Output of a DFT surrogate (not simulated directly)

With ML-r2SCAN+rVV10 and r2SCAN, we obtain for triclinic Al₄Bi₃NiSb₃ (P1̄) an ωLO,max of 343 cm-1. With ML-r²SCAN, we obtain for monoclinic NiO₃Ta₅Te (Cm) a bulk modulus of elasticity of 146 GPa. Calculations on monoclinic Co₂In₄ZnZr₄ (P2/m) with ML-r²SCAN yield a DOS spin polarization at EF of 2 %. Calculations on hexagonal HfV₂Zn₄ (P6̄m2) with ML-r²SCAN yield an imaginary dielectric function ε2(633 nm) of 26.6.